| crystal | symmetry | system | method | remark | result |
|---|---|---|---|---|---|
| non-crystalline Se-As-Al-S (15 at.% As, 14 at.% Al and 14 at.% S, balance Se) | - | - | an ML model of a learned potential | - | density 3.78 g/cm³ |
| In$_{0.5625}$Al$_{0.4375}$As$_{0.25}$P$_{0.75}$/Mg$_{0.875}$Cd$_{0.125}$Se heterojunction on InP(110) | - | - | ML-HSE06 with spin–orbit coupling | this method failed a lab check | VBO (In$_{0.5625}$Al$_{0.4375}$As$_{0.25}$P$_{0.75}$ − Cd$_{0.125}$Mg$_{0.875}$Se) 1.26 eV |
| orthorhombic CuLi$_{3}$O$_{2}$ | Ibam | - | ML-r2SCAN | - | r2SCAN electronic dielectric constant 4.06 |
| monoclinic Al$_{3}$GdO$_{6}$ | C2/c | (010) surface plane, from the bulk band edges | ML-HSE06 | - | ionization potential (IP) 7.85 eV |